Approximate values from a learned model for possibly hypothetical materials.

compound  space group  functional  workfunction [eV]
(311)-oriented ZrVSb surface  F4̄3m  ML-r2SCAN+rVV10  3.75